Estimates from a network trained on simulations (not calculations):

AgPd2Se4 (space group P21/c) | ML-r²SCAN+rVV10 | absorption cross section per particle volume (C_abs/V) for a small sphere immersed in water, 700 to 1350 nm 5.01 μm²/μm³